Machine-learning estimates for real and hypothetical materials (not calculations).

ML-r2SCAN, quasi-harmonic to first order run on Sc8GaSn2 (C2/m, No. 12) finished: α_V/3 at 300 K (r2SCAN) = 11.6 ppm/°C
ML-r²SCAN run on Mo2AlC (P63/mmc, No. 194) finished: mean linear CTE at 300 K = 7.0 ppm/°C